Estimates from a network trained on simulations for known or invented materials:

| Crystal | Theory | Remark | Formation energy [eV/atom] |
|---|---|---|---|
| B0.58H0.21N0.12C0.09 glass (density 1.759 g/cm³) | ML-r2SCAN+rVV10 | a learned potential made the glass | -0.13 |
| Se57Sb34As9 glass | ML-r2SCAN+rVV10 | a learned potential made the glass | -0.15 |